Surrogate-model predictions

[ML-predicted HSE06 hybrid DFT] m-HfO₂, hafnium-site lanthanum next to a nickel interstitial defect (remark: shallow levels aren't counted): (−1/−2) CTL below the CBM = 0.2 eV
[surrogate HSE06 hybrid DFT] corundum (Al₂O₃), aluminum-site lutetium next to aluminum-site tantalum (remark: shallow levels aren't counted): (0/−1) CTL below the CBM = 0.96 eV
[surrogate HSE06 hybrid DFT] beta-Si3N4 (space group P63/m), Ba on Si's site next to C on Si's site (remark: shallow levels aren't counted): (−2/−4) CTL below the CBM = 0.74 eV
[surrogate HSE06 hybrid DFT] InGaZnO4 (space group P2/m), Te on O's site next to W on Zn's site, an ordered alloy (remark: shallow levels aren't counted): (+3/+2) CTL below the CBM = 0.89 eV
[surrogate HSE06 hybrid DFT] ordered Hf₀.₅Zr₀.₅O₂ (space group Pc), vacant oxygen site next to an iron interstitial defect, ordered alloy structure (remark: shallow levels aren't counted): (−1/−2) CTL below the CBM = 0.56 eV